We used a machine-learned model to estimate what the named method would give for every value below; these are not calculations or measurements. Some random noise has been added.

The pair stabilization energy (energy saved by combining two neutral defects into a neutral complex) for a single Mn atom replacing Ga in the first coordination shell of substitutional Si on the As site in InGaAs2 (P-4m2), according to ML-HSE06, is about 0.4 eV.
ML-r2SCAN dopant segregation energy (positive if the dopant prefers the semiconductor interior to every interface site) for O at an interstitial site in the interfacial region of Li (bcc)/Ge(001) (remark: an idealized interface): -3.2 eV.
What does ML-r2SCAN give for the dopant segregation energy (positive if the dopant prefers the semiconductor interior to every interface site) of the Lu3Si5/Ge(111) heterointerface hosting interstitial Ru (remark: an idealized interface)? -2.7 eV.
For the defect-defect binding energy of zinc-blende CdTe with Co at an interstitial site sitting right next to the Se-on-Te substitution (remark: all defects neutral), ML-HSE06 yields 0.1 eV.
